ML-r²SCAN+rVV10 with HSE06 band edges gives interstitial Al in LiCuAl2Te4 [I-42m] (remark: further charges may be stable) a transition level ε(+/0) measured from the VBM of 1.8 eV.
ML-HSE06 hybrid DFT predicts that a lanthanum dopant on a magnesium site in magnesium tungsten oxide [#13] (remark: further charges may be stable) has a transition level ε(+/0) measured from the VBM of 4.2 eV.
ML-r²SCAN+rVV10 with HSE06 band edges gives a sulfur antisite on the praseodymium site in O1 Pr2 S2 [#129] (remark: further charges may be stable; 4f levels left out) a transition level ε(+/0) measured from the VBM of 0.8 eV.
ML-r²SCAN+rVV10 with HSE06 band edges gives Zn vacancy in ZnSbO3F [Pca21] (remark: further charges may be stable) a transition level ε(+/0) measured from the VBM of 1.0 eV.
ML-r²SCAN with HSE06 band edges gives a manganese vacancy in lead zirconium manganese oxide (Pb₅Zr₂Mn₃O₁₅) [#1] (remark: further charges may be stable) a transition level ε(+/0) measured from the VBM of 0.4 eV.
ML-r²SCAN with HSE06 band edges predicts that an oxygen vacancy in As2 Mo2 O11 [#62] (remark: further charges may be stable) has a transition level ε(+/0) measured from the VBM of 2.9 eV.
ML-PBE0 predicts that a gadolinium dopant on an aluminum site in aluminium oxide [#12] (remark: further charges may be stable; 4f levels left out) has a transition level ε(+/0) measured from the VBM of 1.0 eV.
ML-r²SCAN with HSE06 band edges gives a sulfur dopant on a zirconium site in orthorhombic zirconium tungstate phosphate (remark: further charges may be stable) a transition level ε(+/0) measured from the VBM of 1.7 eV.